Predictions of a model fitted to DFT for real and hypothetical materials (not simulated directly)

Formula  Space group  Functional  Conduction spin splitting coefficient α [eV Å]
B1 H1 Mg1 O3  P2<sub>1</sub>/c, no. 14  ML-r2SCAN with spin–orbit coupling  0.000